Estimated by a model fitted to DFT

At the surrogate r²SCAN level, diffusion of interstitial Cr in YOF [R-3m] (rhombohedral, q = +2) shows a migration barrier of 2.06 eV.
According to ML-estimated HSE, S on O's site next to interstitial H in bixbyite In2O3 [Ia-3] has a binding energy (positive if they attract) (S_O(+6) + H_i(+1) → S_O–H_i(+7)) of -1.63 eV.
According to estimated HSE, the Sn_{Zr}–Ti_{Zr} pair in monoclinic ZrO2 has a binding energy (positive if they attract) (between neutral defects) of 0.11 eV.
At the estimated HSE level, Sc on Si's site next to interstitial Be in alpha-quartz SiO2 [P3221] shows a binding energy (positive if they attract) (Sc_Si(-1) + Be_i(+2) → Sc_Si–Be_i(+1)) of 3.04 eV.
According to estimated HSE, a pair made of Mn at the C position and a H interstitial defect in 4H-carborundum [P6₃mc, no. 186] (remark: shallow levels aren't counted) has a transition level above valence band (+2/+1) of 0.98 eV.
At the ML-predicted HSE level, Cu on Hf's site next to N on O's site in HfO2 [Pca21] (remark: shallow levels aren't counted) shows a transition level below conduction band (+2/+1) of 4.07 eV.
At the ML-estimated HSE level, B on Ca's site next to a vacancy of F in CaF2 [Fm-3m] shows a binding energy (positive if they attract) (B_Ca(-2) + v_F(-1) → B_Ca–v_F(-3)) of 0.63 eV.
According to surrogate HSE, the Mn_{Al}–Mn_{Al} pair in 2H-AlN (remark: shallow levels aren't counted) has a transition level above valence band (+1/0) of 1.24 eV.
At the ML-estimated HSE level, O on Ge's site next to Pt on Si's site in zinc-blende SiGe [F-43m] (an ordered alloy) shows a binding energy (positive if they attract) (Fermi level at the conduction band's bottom) of 1.49 eV.
At the ML-predicted HSE level, diffusion of interstitial Zr in BAs [F-43m] (zinc-blende, q = +2) shows a migration barrier of 2.57 eV.
At the ML-HSE level, the Ag_{Al}–Hf_{Al} pair in α-Al2O3 [R-3c] shows a binding energy (positive if they attract) (between neutral defects) of 6.34 eV.
At the estimated HSE level, the complex formed by Al on a lattice site and an interstitial vanadium atom in Si-I (remark: shallow levels aren't counted) shows a transition level below conduction band (+1/0) of 0.26 eV.